crystal & theory & remark & interface separation energy [J/m^2] \\
\hline
Fm-3m Al(100) on C2/c YNbO4(010) & ML-r²SCAN+rVV10 & this method failed a lab check & 0.7 \\